A fitted model's guesses for possibly hypothetical materials

[ML-r²SCAN with hybrid band edges] amorphous Lu0.7Zr0.3ON0.43/ML tungsten diselenide stack (remark: a learned potential made the glass; this method failed a lab check): conduction band offset E_c(Lu0.7Zr0.3O1N0.43) − E_c(WSe2) = 2.01 eV
[ML-r²SCAN with hybrid band edges] amorphous Hf2La2O7/ML molybdenum diselenide stack (remark: a learned potential made the glass; this method failed a lab check): conduction band offset E_c(Hf2La2O7) − E_c(MoSe2) = 3.00 eV
[ML-r²SCAN with hybrid band edges] amorphous B2Hf2O7 on Ge (remark: a learned potential made the glass; this method failed a lab check): conduction band offset E_c(B2Hf2O7) − E_c(Ge) = 3.33 eV
[ML-r²SCAN with hybrid band edges] amorphous Si0.9Mg0.1O1.9/ML molybdenum diselenide stack (remark: a learned potential made the glass; this method failed a lab check): conduction band offset E_c(Si0.9Mg0.1O1.9) − E_c(MoSe2) = 2.47 eV
[ML-r²SCAN with hybrid band edges] amorphous La0.9Mg0.1O1.45/4H-SiC stack (remark: a learned potential made the glass; this method failed a lab check): conduction band offset E_c(La0.9Mg0.1O1.45) − E_c(4H-SiC) = 0.14 eV
[ML-r²SCAN with hybrid band edges] amorphous hafnium oxide/SiGe3 stack (remark: a learned potential made the glass; this method failed a lab check): conduction band offset E_c(HfO2) − E_c(SiGe3) = 2.35 eV
[ML-r²SCAN with hybrid band edges] amorphous AlSmO3 on monolayer MoTe2 (remark: a learned potential made the glass; this method failed a lab check; 4f levels left out): conduction band offset E_c(AlSmO3) − E_c(MoTe2) = 2.45 eV
[ML-r²SCAN with hybrid band edges] amorphous Zr0.8Ta0.2O2.1/indium phosphide stack (remark: a learned potential made the glass; this method failed a lab check): conduction band offset E_c(Zr0.8Ta0.2O2.1) − E_c(InP) = 2.04 eV